A fitted model's guesses for possibly hypothetical materials (not calculations)

a-Al0.6Zr0.21Hf0.19O1.7
functional: ML-r²SCAN+rVV10
remark: a learned potential made the glass
formation energy: -3.43 eV/atom

TaCr2 in contact with c-BN (110)
functional: ML-r²SCAN with HSE06 band edges
remark: this method failed a lab check
electron barrier: 3.05 eV

RbPaS3 (space group #221), H interstitial defect
functional: an ML model of the study of a defect (r²SCAN+rVV10, against HSE06's band edges)
remark: further charges may be stable
defect's formation energy in mid-gap, under the growth that favours it: 1.05 eV

(101) ordered HgTe0.25S0.75 surface (space group #121)
functional: ML-r2SCAN meta-GGA
work function: 5.24 eV